Estimates for ideal, clean interfaces

compound, method, ideal work of separation [J/m²]
monoclinic Nb2Se(001) grown on cubic Mo3Ga(110), estimated r2SCAN+rVV10, 2.79